Properties predicted by machine learning for real and hypothetical materials (not calculations).

ML-DFT (r2SCAN) gives Gd2Ti2O5Se2 [I4/mmm] an elastic shear modulus of 51 GPa. ML-DFT (r2SCAN) gives PrYbNi4H4 [P3121] an elastic shear modulus of 43.2 GPa. ML-DFT (r2SCAN) gives CoZnIn [P63/m] an elastic shear modulus of 42.6 GPa. ML-r²SCAN+rVV10 predicts that Sr4ON [P2/m] has an elastic shear modulus of 13.2 GPa.